Estimated by a model fitted to DFT

estimated r2SCAN+rVV10 gives Ta2C(0001) grown on PdGe(011) a work of separation (WoS) of 3.52 J/m². estimated r2SCAN+rVV10 gives I4/mmm Sr4As2O(101) on Pbcm PbO(100) a work of separation (WoS) of 0.56 J/m². estimated r2SCAN+rVV10 gives NdScO3(100) grown on NaMgF3(010) a work of separation (WoS) of 1.05 J/m². estimated r2SCAN+rVV10 gives Ta(110) grown on YbIn(100) a work of separation (WoS) of 2.94 J/m². estimated r2SCAN+rVV10 predicts that YIr2(110) grown on Mg3Nb6O11(11-20) (remark: this method failed a lab check: work of separation) has a work of separation (WoS) of 2.26 J/m². estimated r2SCAN+rVV10 predicts that MgPd(100) grown on HfB12(111) has a work of separation (WoS) of 3.55 J/m². estimated r2SCAN+rVV10 gives V2C(110) grown on NiAl(110) a work of separation (WoS) of 4.1 J/m². estimated r2SCAN+rVV10 gives Cmcm SrSn(010) on P21/m HfTe3(001) a work of separation (WoS) of 0.97 J/m². estimated r2SCAN+rVV10 predicts that an Au(001)/B-terminated Mo2B(001) (CuAl2 type) stack (remark: this method has passed no lab check, and failed one on pairs that react) has an interfacial cleavage energy of 2.94 J/m². estimated r2SCAN+rVV10 predicts that Pm-3m LaB6(111) on Pnma SrCaSi(100) (remark: this method failed a lab check: work of separation) has a work of separation (WoS) of 1.03 J/m². estimated r2SCAN+rVV10 predicts that Pm-3m Cu3Au(110) on Pnma Sr3GeO(100) (remark: this method failed a lab check: work of separation) has a work of separation (WoS) of 1.73 J/m². estimated r2SCAN+rVV10 predicts that HfIr3(111) grown on SrSn2As2(0001) has a work of separation (WoS) of 2.07 J/m². estimated r2SCAN+rVV10 predicts that ZnSiN2(010) grown on ScN(100) has a work of separation (WoS) of 1.27 J/m². estimated r2SCAN+rVV10 predicts that RuGa2(010) grown on Na3P(0001) has a work of separation (WoS) of 1.28 J/m². estimated r2SCAN+rVV10 gives TiSe(10-10) grown on Tb2O2Te(102) (remark: this method failed a lab check: work of separation) a work of separation (WoS) of 0.7 J/m². estimated r2SCAN+rVV10 gives BaAgSb(0001) grown on ilmenite-type CaSnO3(0001) a work of separation (WoS) of 0.99 J/m². estimated r2SCAN+rVV10 gives Al3Sc(111) on Mo-ended Mo3Si(110) (A15 structure) (remark: this method has passed no lab check, and failed one on pairs that react) an interfacial cleavage energy of 3.84 J/m². estimated r2SCAN+rVV10 predicts that TmTl(100) grown on HfB2(11-20) has a work of separation (WoS) of 3.47 J/m². estimated r2SCAN+rVV10 gives P4/mcc TaTe4(100) on Pm-3m KZnF3(110) (remark: this method failed a lab check: work of separation) a work of separation (WoS) of 0.27 J/m². estimated r2SCAN+rVV10 gives Nb(100) grown on K2PdCl6(111) (remark: this method failed a lab check: work of separation) a work of separation (WoS) of 2.54 J/m². estimated r2SCAN+rVV10 predicts that MnPd(001) grown on InP(100) (remark: this method failed a lab check: work of separation) has a work of separation (WoS) of 2.44 J/m². estimated r2SCAN+rVV10 predicts that YH2(111) grown on CuCl(110) (remark: this method failed a lab check: work of separation) has a work of separation (WoS) of 1.25 J/m². estimated r2SCAN+rVV10 predicts that CoSi(100) grown on Ba3Nb2O8(0001) (remark: this method failed a lab check: work of separation) has a work of separation (WoS) of 0.42 J/m². estimated r2SCAN+rVV10 predicts that Cr(100) grown on HfB12(110) has a work of separation (WoS) of 5.57 J/m².